Neural-network predictions for possibly hypothetical materials

InSb/In0.8125Ga0.1875As0.4375Sb0.5625 on GaSb(001) was studied in ML-HSE06+SOC (remark: this method failed a lab check), where its valence band offset of the first layer with respect to the second layer equals 0.42 eV.
Ni and Al on each other's sites in Sc3Ni2Al3 (Cmcm) (charge: 0) was studied in ML-r2SCAN, where its site-exchange energy for two neighboring atoms equals 0.82 eV.
Fe1 Rh9 Sc2 (P4/mmm) was studied in ML-r2SCAN, where its ħω_p equals 4.40 eV.
RhAs/AlN (0001) was studied in ML-r2SCAN with HSE06 band edges (remark: this method failed a lab check), where its barrier height Φ$_{Bn}$ equals 2.35 eV.
Within ML-r2SCAN+rVV10, As1 Ga1 O8 Zr2 (P3$_2$) is found to have a ΔE$_f$ of -2.69 eV per atom.
amorphous Zr73Zn27 oxide was studied in ML-r2SCAN (remark: a learned potential made the glass), where its static k value equals 22.2.
Within ML-r2SCAN+rVV10, Mo1 Pt6 Sn1 Ti1 (Pm) is found to have an estimated band gap E$_g$ of 0.00 eV.
Within ML-r2SCAN+rVV10 with HSE06 band edges, monolayer TiS3 on Al(100) (remark: this method failed a lab check) is found to have a barrier height Φ$_{Bn}$ of 0.10 eV.